However they are worded, all statements below give machine-learned estimates of the named method's results, not calculations or measurements. Some random noise has been added.

[ML-estimated r2SCAN+rVV10] The interfacial work of separation (both surfaces relaxed, impurity retained by the one that binds it more strongly) for a layer of Rh(001) on a substrate of rhombohedral trifluoride-type AlF3(10-10) with O at an areal density of 3.3 nm^-2 sandwiched between them (remark: this method failed a lab check: a work of adhesion's change between two substrates) is 0.4 J/m2.
Turning to NiAl(110) on Ta-ended CuAl2-type Ta2B(001) with 3.7 O atoms per square nanometre trapped beneath the film (remark: this method has passed no lab check, and failed one on pairs that react), the ML-estimated r2SCAN+rVV10 relaxed adhesion energy (work per area to split the interface, minimized over which surface keeps the impurity) amounts to 2.4 J/m2.
For the Os(0001)/MnP-type NiGe(111) interface with 3.3e14 Cl atoms per square centimetre (remark: not checked against measurements), the relaxed film-substrate work of separation expected from ML-estimated r2SCAN is 0.68 J/m².
Entry for the Nb(110)/rock salt-type LiF(110) boundary decorated with C impurities at 7.5e14 cm⁻² (remark: not checked against measurements): ML-estimated r2SCAN relaxed work of adhesion = 0.9 J/m2.
For Zn(0001) on ζ-Fe2N-type W2C(101) with C at an areal density of 5.9 nm^-2 trapped beneath the film (remark: this method has passed no lab check, and failed one on pairs that react), ML-estimated r2SCAN+rVV10 gives the relaxed separation work (lower of the values for leaving the impurity on the film or on the substrate) as about 0.66 J/m².
If you need the work of adhesion (energy per area to part the interface into relaxed surfaces, leaving the impurity where the energy is lower) for an overlayer of Cu(111) on SrO-ended SrTiO3(001) (cubic perovskite structure) with F at an areal density of 9.2 nm^-2 at the buried interface (remark: this method failed a lab check: a work of adhesion's change between two substrates), ML-estimated r2SCAN+rVV10 gives about 1.3 J/m².
